Estimates from a network trained on simulations for materials that may not exist.

ML-r2SCAN+rVV10 gives rock-salt LiF(100) covered by rhombohedral Al2O3(0001) (remark: this method failed a lab check) a work of separation of 1.2 J m⁻². ML-r2SCAN predicts that amorphous Ta54Nb24Ge22 oxide (remark: a learned potential made the glass) has a low-frequency dielectric constant of 16. ML-r2SCAN+rVV10 gives K4CeAsP2S10 (I4/mmm) (remark: without LO-TO splitting) a highest phonon wavenumber at q = 0 (without LO–TO splitting) of 604 1/cm. ML-r2SCAN gives SrMo2O7 (Cmc21) an average LTC at 300 K excluding isotope scattering, from r2SCAN Boltzmann transport calculations of 1.8 W/m·K.